Properties predicted by machine learning for materials that may not exist (not calculations)

an ML model of the study of a defect (r²SCAN, against HSE06's band edges) gives interstitial O in tetragonal TiZr<sub>3</sub>Ba<sub>4</sub>O<sub>12</sub> [I4mm] (remark: further charges may be stable) a defect's formation energy in mid-gap, under the growth that favours it of 2.0 eV.

ML-r²SCAN+rVV10 gives the Ca(111)–MgF<sub>2</sub>(100) (rutile structure) interface (remark: this method failed a lab check) a work of separation of 0.6 J/m².

ML-r²SCAN gives Al<sub>17</sub>Mo<sub>5</sub>P<sub>78</sub> glass (at.%) (remark: a learned potential made the glass) a formation energy of -0.3 eV/atom.

ML-r²SCAN+rVV10 gives the cubic InP(110)/WC-type ZrTe(11-20) interface (remark: this method failed a lab check) a work of separation of 1.5 J/m².